A fitted model's guesses for real and hypothetical materials (not first-principles results).

[ML-HSE06] BaCuP2O7 (Pnma): predicted smallest direct band-gap energy Eg,dir = 4.28 eV
[ML-HSE06+D3] SrP (P-62m): predicted smallest direct band-gap energy Eg,dir = 1.77 eV
[ML-r²SCAN+U+rVV10] NaPbMnCl5 (C2/c): predicted smallest direct band-gap energy Eg,dir = 4.19 eV
[ML-HSE06] Ni5Rh2O8 (P63): predicted smallest direct band-gap energy Eg,dir = 2.81 eV
[ML-r²SCAN+rVV10] Rb2NaCaBr5 (Cmcm): predicted smallest direct band-gap energy Eg,dir = 4.76 eV
[ML-r²SCAN+U] Mg2Ga2O5 (C2): predicted smallest direct band-gap energy Eg,dir = 3.46 eV
[ML-GW (G0W0 from r²SCAN)] As2S3 (Cc): predicted smallest direct band-gap energy Eg,dir = 3.21 eV
[ML-r²SCAN+U] MnVPdRhF12 (C2/c): predicted smallest direct band-gap energy Eg,dir = 0.58 eV
[ML-r²SCAN] Zn3N2O6 (Pbam): predicted smallest direct band-gap energy Eg,dir = 2.70 eV
[ML-r²SCAN+rVV10] AgGa(TeO4)2 (R-3): predicted smallest direct band-gap energy Eg,dir = 1.27 eV
[ML-r²SCAN+rVV10] SrB2S4 (R-3c): predicted smallest direct band-gap energy Eg,dir = 3.15 eV
[ML-HSE06] Ga4SbN3 (Pmn21): predicted smallest direct band-gap energy Eg,dir = 1.24 eV